# Neural-network predictions for known or invented materials (not simulated directly)

At the ML-r2SCAN level, Ag5Mg2Sn5 in P-62m shows a bulk modulus B of 66 GPa.
At the ML-r2SCAN level, Mg2O8SrTa2 in P-3 shows an effective mass of electrons of 0.6 m0.
At the ML-HSE06 level, Ca5Cr4Fe2O20 in Pm shows an estimated E_g of 2.6 eV.
According to ML-r2SCAN+rVV10 with HSE06 band edges, Fm-3m Cu(100) on Ia-3 Gd2O3(110) (remark: this method failed a lab check; 4f levels left out) has an n-type Schottky barrier height of 2.0 eV.
According to ML-r2SCAN, a film of ZrNi3 on In2AsP(110) has an interface energy of 0.6 J m⁻².
According to ML-r2SCANh, caesium tantalate (CsTaO3) in R-3 has an estimated E_g of 5.6 eV.
At the ML-r2SCAN+U level, a neutral Al vacancy in Al3BaGaO7 in R3 (Al-rich) shows an E_f of 12.4 eV.
According to ML-HSE06, a Cl atom occupying a Se lattice site in germanium diselenide (GeSe2) in Fdd2 (remark: further charges may be stable) has a (+1/0) donor level above the valence band of 1.5 eV.